# Predictions of a model fitted to DFT for real and hypothetical materials

* amorphous BaO-doped HfO2 (21 mol% BaO): ML-r2SCAN+rVV10 (remark: a learned potential made the glass) Young's modulus 107 GPa
* Fe56Co30B8Mo6 amorphous alloy: ML-r2SCAN (remark: a learned potential made the glass; the modulus is about 15% above a fully relaxed glass's) Young's modulus 159 GPa
* Co60Fe21Zr12Ni7 amorphous alloy: ML-r2SCAN (remark: a learned potential made the glass; the modulus is about 15% above a fully relaxed glass's) Young's modulus 143 GPa
* amorphous In43Zn32Ga25 oxide: ML-r2SCAN+rVV10 (remark: a learned potential made the glass) Young's modulus 104 GPa
* amorphous Hf47La37Al16 oxide: ML-r2SCAN+rVV10 (remark: a learned potential made the glass) Young's modulus 111 GPa
* a-Si0.48Ca0.33B0.09Al0.1O0.99N0.39: ML-r2SCAN+rVV10 (remark: a learned potential made the glass) Young's modulus 92 GPa
* Fe79Si21 amorphous alloy (2.279 g/cm3): ML-r2SCAN+rVV10 (remark: a learned potential made the glass) Young's modulus 180 GPa
* amorphous Zn82In9Mg9 oxide: ML-r2SCAN+rVV10 (remark: a learned potential made the glass) Young's modulus 94 GPa
* a-B2O3-GeO2 (36.1 mol% GeO2, balance B2O3): ML-r2SCAN+rVV10 (remark: a learned potential made the glass) Young's modulus 30 GPa
* amorphous Fe39B26Mo25W10: ML-r2SCAN (remark: a learned potential made the glass; the modulus is about 15% above a fully relaxed glass's) Young's modulus 204 GPa
* a-Te41Ge37Sb13Se9: ML-r2SCAN+rVV10 (remark: a learned potential made the glass) Young's modulus 27 GPa
* Fe54Co27Zn10Sr9 amorphous alloy: ML-r2SCAN (remark: a learned potential made the glass; the modulus is about 15% above a fully relaxed glass's) Young's modulus 92 GPa
* a-Zr0.43Hf0.4La0.17O0.78N0.75: ML-r2SCAN+rVV10 (remark: a learned potential made the glass) Young's modulus 134 GPa
* amorphous Sn67Y18B15 oxynitride with 17% N: ML-r2SCAN+rVV10 (remark: a learned potential made the glass) Young's modulus 106 GPa
* a-Hf0.7Sc0.24Al0.06O0.57N0.85: ML-r2SCAN+rVV10 (remark: a learned potential made the glass) Young's modulus 161 GPa
* a-Al2O3-HfO2-ZrO2 (35.1 mol% Al2O3 and 9.5 mol% ZrO2, balance HfO2): ML-r2SCAN+rVV10 (remark: a learned potential made the glass) Young's modulus 154 GPa
* amorphous Ta41Ni32Hf27 oxide: ML-r2SCAN+rVV10 (remark: a learned potential made the glass) Young's modulus 112 GPa
* amorphous Ni45Lu30Y13La12 oxide: ML-r2SCAN+rVV10 (remark: a learned potential made the glass) Young's modulus 100 GPa
* a-Se69Ge18S13: ML-r2SCAN+rVV10 (remark: a learned potential made the glass) Young's modulus 12 GPa
* a-Mg0.42B0.38Si0.2O0.8N0.39: ML-r2SCAN+rVV10 (remark: a learned potential made the glass) Young's modulus 107 GPa
* a-Se89Th11: ML-r2SCAN+rVV10 (remark: a learned potential made the glass) Young's modulus 16 GPa
* a-Ti0.4Ge0.31Si0.29O2: ML-r2SCAN+rVV10 (remark: a learned potential made the glass) Young's modulus 65 GPa
* a-Sb54Se30Hf8Si8: ML-r2SCAN+rVV10 (remark: a learned potential made the glass) Young's modulus 30 GPa
* amorphous Y2O3/La2O3-doped HfO2 (14 mol% Y2O3 and 2.9 mol% La2O3): ML-r2SCAN+rVV10 (remark: a learned potential made the glass) Young's modulus 135 GPa
* a-Si0.3B0.15N0.55 (2.971 g/cm3): ML-r2SCAN+rVV10 (remark: a learned potential made the glass) Young's modulus 275 GPa
* amorphous Si71Na17Li12 oxide: ML-r2SCAN+rVV10 (remark: a learned potential made the glass) Young's modulus 58 GPa
* amorphous Sr49B41La10 oxynitride with 45% N: ML-r2SCAN+rVV10 (remark: a learned potential made the glass) Young's modulus 52 GPa
* amorphous Co63B28W9: ML-r2SCAN (remark: a learned potential made the glass; the modulus is about 15% above a fully relaxed glass's) Young's modulus 212 GPa
* amorphous Hf55Si23Sr22 oxide: ML-r2SCAN+rVV10 (remark: a learned potential made the glass) Young's modulus 97 GPa
* amorphous B2O3/GeO2-doped HfO2 (16.3 mol% B2O3 and 4.7 mol% GeO2): ML-r2SCAN+rVV10 (remark: a learned potential made the glass) Young's modulus 122 GPa
* La69B21Si10 amorphous alloy: ML-r2SCAN (remark: a learned potential made the glass; the modulus is about 15% above a fully relaxed glass's) Young's modulus 34 GPa
* amorphous As98Al2 oxide: ML-r2SCAN+rVV10 (remark: a learned potential made the glass) Young's modulus 44 GPa